Estimates, from a fitted model

For each compound: ML-estimated lattice constant [Å]; ML-estimated shear modulus [GPa]; ML-estimated total thermal conductivity [W/(m K)]
AgCr0.7V0.3H6 (P-4c2): 6.74 18.4 1.87
hexagonal Zr5Al3 (P6_3/mcm, hexagonal): 8.03 59 6.2
tetragonal PdCr2Mg10 (P4/nmm, tetragonal): 9.92 28.2 11.6
tetragonal HoSnTe (P4/nmm, tetragonal): 4.262 34.2 14.9
cubic GeTeS (F-43m, cubic): 6.56 11.9 2.16
Sr1.33Ba0.67CoO2Cu2S2 (I4/mmm): 4.003 37.9 1.59
rhombohedral Ni2Sn3Se3 (R-3, rhombohedral): 8.02 35.9 10.1
tetragonal Ca7P13Ir4 (P4/m, tetragonal): 9.59 42.6 3.98